ML estimates for materials that may not exist (not calculations).

Compound	Space group	Functional	Magnetic moment [μB/atom]
GeHfLi2O5	Pnma, No. 62	ML-r2SCAN	0.000
Ba2Ca2Zn	I4/mmm, No. 139	ML-r2SCAN	0.004
Ir3RhO7	I4132	ML-r²SCAN+rVV10	0.001
LaNbO4	I41/amd	ML-HSE06	0.000
Ag2Cl6Fr2Mn	C2/m, No. 12	ML-r²SCAN+U+rVV10	0.000
Ag6GaGd2O12Rh3	P-1, No. 2	ML-r²SCAN+U	0.051
Ca2Cl6V	P21/c, No. 14	ML-r2SCAN	0.170
Co2Si4Ta3	Pnma, No. 62	ML-r2SCAN	0.001